Task: estimate the ML-DFT (r2SCAN) result for orthorhombic Th<sub>3</sub>Zn<sub>3</sub>Sn<sub>2</sub>GePd<sub>6</sub> (Pnma).
Answer: ρ(300 K) 63 micro-ohm cm